Properties predicted by machine learning for materials that may not exist.

crystal  theory  remark  φ<sub>Bn</sub> [eV]
interface between Ni<sub>3</sub>Ge and O-terminated diamond(110)  ML-r2SCAN with HSE06 band edges  this method failed a lab check  3.72
interface between TaPt<sub>2</sub> and Si(110), with segregated H  ML-r2SCAN with HSE06 band edges  this method failed a lab check  0.64
interface between RhSn and Si(100), with segregated B  ML-r2SCAN with HSE06 band edges  this method failed a lab check  0.73
interface between HfIr<sub>3</sub> and GaP(100)  ML-r2SCAN with HSE06 band edges  this method failed a lab check  1.03
interface between Rh<sub>2</sub>Ge and AlGaN<sub>2</sub>(0001)  ML-r2SCAN with HSE06 band edges  this method failed a lab check  1.89
interface between Y<sub>2</sub>In and Si(100), with segregated Ti  ML-r2SCAN with HSE06 band edges  this method failed a lab check  0.13
interface between Hf<sub>5</sub>Ge<sub>3</sub> and GaN(10-10)  ML-r2SCAN with HSE06 band edges  this method failed a lab check  0.71
interface between Ti<sub>3</sub>SiC<sub>2</sub> and ZnO(0001)  ML-r2SCAN with HSE06 band edges  this method failed a lab check  -0.57